We used a machine-learned model to estimate what the named method would give for every value below; these are not calculations or measurements. Some random noise has been added.

We consider N on the Ge sublattice at the interface of Ni2Si on Ge(111) (remark: an idealized interface), for which the ML-predicted r2SCAN segregation energy (best interface site versus semiconductor bulk, negative values favour pile-up) is -1.3 eV.
When an overlayer of Ag(001) on TaN(10-10) (tungsten carbide structure) with H at 6.5 atoms per nm² at the buried interface (remark: not checked against measurements) is treated with ML-predicted r2SCAN, the work of separation after relaxation is about 0.4 J/m².
ML-predicted r2SCAN puts the interface segregation energy (referenced to the dopant inside the semiconductor, negative if the best interface site attracts it) for a single F interstitial at the junction of K and Si(111) (remark: an idealized interface) at -4.0 eV.
When Sn(100)/molybdenum disilicide-type WSi2(001) with H at an areal density of 3.9 nm^-2 between film and substrate (remark: this method has passed no lab check, and failed one on pairs that react) is treated with ML-predicted r2SCAN+rVV10, the interfacial work of separation (both surfaces relaxed, impurity retained by the one that binds it more strongly) is 1.6 J/m².
ML-predicted r2SCAN+rVV10 predicts the relaxed separation energy per unit area for Ru(0001) on BaO-ended BaZrO3(001) (cubic perovskite structure) with 1/3 ML of O where the two meet (remark: this method failed a lab check: a work of adhesion's change between two substrates) to be 0.91 J/m2.
With exchange and correlation described by ML-predicted r2SCAN, the segregation energy (negative when the best interface site is more stable than a site inside the semiconductor) for the Mg-on-Si substitution in the interfacial region of Ag/Si(110) (remark: an idealized interface) is -2.7 eV.
